ML-HSE06 + SOC predicts that the interface of Hg0.4375Zn0.1875Mg0.375S with GaAs (substrate: ZnSe(110)) (remark: this method failed a lab check) has a valence band offset of the first layer with respect to the second layer of -1.35 eV.

ML-r²SCAN+rVV10 predicts that Ca69Ti31 amorphous alloy (ρ = 2.223 g/cm³) (remark: a learned potential made the glass) has an elastic modulus (E) of 27.0 GPa.

ML-r2SCAN predicts that the (21-31) surface of Sc3FeO6 (R-3) has an ionization potential (IP) of 5.11 eV.

ML-r²SCAN+U gives Ca7AgW8O32 (P-4) an estimated VBM–CBM gap of 0.69 eV.

ML-r2SCAN gives tetragonal HfZrTiNb (P4mm) an estimated VBM–CBM gap of 0.00 eV.

ML-r²SCAN with HSE06 band edges gives vanadium substituting for La in triclinic La4Zr3O12 (P1) (under the most favorable growth conditions for the defect) (remark: further charges may be stable) a formation energy for EF in the middle of the band gap of 1.00 eV.

ML-r²SCAN with hybrid band edges predicts that amorphous Sc0.7La0.3O1.5 on InP (remark: a learned potential made the glass; this method failed a lab check) has an electron tunneling barrier of 2.60 eV.

ML-r2SCAN gives Cu3Al on amorphous HfO2 (remark: a learned potential made the glass) a W_sep (unrelaxed) of 1.61 J/m^2.

ML-r²SCAN+rVV10 gives the (01-15) surface of KTbS2 (R-3m) (from the bulk band edges) (remark: 4f levels left out) an ionization potential (IP) of 5.04 eV.

ML-HSE06 gives Pm substituting for Ta in monoclinic Cs3Bi2Ta3O12 (C2/m) (remark: further charges may be stable; 4f levels left out) a (+/0) donor level above the valence band of 0.89 eV.

ML-HSE06 predicts that H in an interstitial position in monoclinic AgCdInSe3 (Cm) (remark: further charges may be stable) has a (+/0) donor level above the valence band of 0.74 eV.

ML-r2SCAN gives monoclinic GdP5 (P2_1/m) an ion-clamped dielectric constant (r²SCAN) of 11.4.

ML-r²SCAN+rVV10 with HSE06 band edges predicts that Nb(110) on Ga2O3(100) (β-gallia structure) has an electron injection barrier of 0.16 eV.

ML-r²SCAN+rVV10 with HSE06 band edges predicts that Pd3B(010) on a SrF2(111) substrate (remark: this method failed a lab check) has an electron injection barrier of 3.34 eV.

ML-r²SCAN, from the Fermi surface gives Er2Al3InGa7Ni2 (P4/mbm) a ⟨ωp⟩ of 4.12 eV.

ML-r²SCAN+rVV10 with HSE06 band edges predicts that TiAl(110) on an IrAs3(110) substrate, coincidence cell 3 (remark: this method failed a lab check) has an electron injection barrier of 0.98 eV.